Predictions of a model fitted to DFT for known or invented materials.

Calculations on Rb2CuAgH4 (Fddd, #70) with ML-DFT-r2SCAN yield a hole mass of 1.59 m_e.